These calculated values have been blurred a little, so none is exact.

We report the approximate HSE06 hybrid DFT transition level above valence band (+1/-1) for a N–O defect pair (N_C–O_i) in 4H-SiC (P6_3mc, No. 186) as about 2.24 eV.
In the case of a Zn–vacancy defect pair (Zn_Sn–V_O) in rutile SnO2, the transition level above valence band (+1/0) from approximate PBE0 is 1.1 eV.
Here the transition level above valence band (0/-1) for La on Zr's site next to Ti on Zr's site in monoclinic ZrO2 (P21/c) is given by approximate r2SCAN meta-GGA as 0.41 eV.
For a P–vacancy defect pair (P_N–V_Ga) in wurtzite GaN (remark: P_N–v_Ga(0) can rearrange into a lower defect; P_N–v_Ga can rearrange into a lower defect), the approximate HSE06 hybrid DFT transition level above valence band (0/-1) is 1.4 eV.
Using approximate r2SCAN meta-GGA, we find that the transition level above valence band (+2/+1) for a Zr–vacancy defect pair (Zr_La–V_O) in hexagonal La2O3 (P-3m1, No. 164) is 3.08 eV.
Note that the approximate HSE06 hybrid DFT transition level above valence band (+2/+1) for an As–C defect pair (As_Si–C_O) in α-quartz SiO2 (P3_221, No. 154) (remark: As_Si–C_O(+1) can rearrange into a lower defect; As_Si–C_O can rearrange into a lower defect; the host may rearrange around As_Si–C_O(+2)) is about 0.68 eV.
With approximate PBE0, the transition level above valence band (-1/-2) for F on O's site next to Y on Al's site in α-Al2O3 (R-3c) (remark: some electrons of F_O–Y_Al(-2) may be the host's own) is about 7.96 eV.
The approximate HSE06 hybrid DFT value of the transition level above valence band (0/-1) for a Ba–F defect pair (Ba_Hf–F_i) in m-HfO2 (remark: Ba_Hf–F_i can rearrange into a lower defect) is 0.7 eV.
For a system consisting of a Ti–O defect pair (Ti_Hf–O_i) in polar orthorhombic HfO2 (Pca2_1, No. 29) (remark: Ti_Hf–O_i(-6) may not be converged), the approximate PBE0 transition level above valence band (-4/-6) is about 6.0 eV.
The approximate r2SCAN meta-GGA number for the transition level above valence band (0/-2) of a Ga–Sc defect pair (Ga_Zr–Sc_Zr) in baddeleyite (ZrO2) (remark: the host may rearrange around Ga_Zr–Sc_Zr(0)) is 0.58 eV.
Modelling a vacancy–H defect pair (V_C–H_i) in C (Fd-3m, No. 227) (remark: v_C–H_i(-3) may not be converged) with approximate r2SCAN meta-GGA, one finds that the transition level above valence band (-2/-3) is 5.19 eV.
The predicted transition level above valence band (-1/-2) for Sn on Ge's site next to a vacancy of Ge in diamond-cubic Ge (Fd-3m), using approximate HSE06 hybrid DFT, is about 0.34 eV.
What does approximate HSE06 hybrid DFT give for the transition level above valence band (-1/-3) of an Al–O defect pair (Al_Si–O_i) in beta-Si3N4 (remark: the host may rearrange around Al_Si–O_i(-3))? 3.14 eV.
